Li(110) on Sn-ended Zr2SnC(0001) (211 MAX structure) by ML-r2SCAN+rVV10 (remark: this method failed a lab check) -> contact angle 1 degrees
tetragonal Sb3ZnZr2 in P-4m2 by ML-r2SCAN meta-GGA -> Poisson ratio 0.26